A fitted model's guesses for materials that may not exist (not calculations)

ML-r2SCAN meta-GGA run on monoclinic ScGaHfO5 [P21/m, no. 11], (10-1) slab finished: surface energy = 1.08 J/m²
ML-r2SCAN meta-GGA run on orthorhombic Sc2AsS [Imma, no. 74], (010) slab finished: surface energy = 0.68 J/m²
ML-vdW-DF3-opt2 run on In3Te2S [Imm2], (010) surface finished: surface energy = 0.25 J/m²
ML-r2SCAN meta-GGA run on cubic LiMn2H4 [Fd-3m, no. 227], (100) slab finished: surface energy = 0.84 J/m²
ML-r2SCAN+rVV10 run on cubic Nb3Ge [Pm-3n, no. 223], (221) slab finished: surface energy = 2.38 J/m²
ML-r2SCAN meta-GGA run on rhombohedral TiMoC2 [R3m, no. 160], (02-21) slab finished: surface energy = 3.02 J/m²
ML-r2SCAN meta-GGA run on hexagonal SiTa2N3 [P63/mmc, no. 194], (10-12) slab finished: surface energy = 1.56 J/m²
ML-r2SCAN meta-GGA run on orthorhombic CaO [Ibam, no. 72], (101) slab finished: surface energy = 0.88 J/m²